Approximate values from a learned model for possibly hypothetical materials (not first-principles results):

With ML-r²SCAN, we obtain for lead uranate in Pbcm (temp. 300 K) an isotopically pure lattice thermal conductivity of 1.6 W/mK.
With ML-r²SCAN+rVV10, we obtain for CuZn(110) on MoB(112) (remark: this method failed a lab check) an ideal work of separation (W_sep) of 3.3 J/m².
Calculations on P₄H₇C₄O in P2₁2₁2 (temp. 300 K) with ML-r²SCAN yield an isotopically pure lattice thermal conductivity of 2.0 W/mK.
With ML-r²SCAN+rVV10, we obtain for Ca2Bi6Sb3IrAu2 in Cmcm a plasma energy ħω_p of 3.4 eV.
Calculations on CuOs₂Mg₈ in Immm with ML-r²SCAN yield a bulk modulus of 72 GPa.
With ML-r²SCAN, we obtain for GaTlCsRbF₆ in P1̄ a static dielectric constant of 10.
With ML-r²SCAN+rVV10 with HSE06 band edges, we obtain for In(101) on MgTiO₃(101̄4) a barrier height ΦBn of 0.9 eV.
With ML-r²SCAN, we obtain for the (221) surface of MgSnGa2 in P4/mmm a work function φ of 4.0 eV.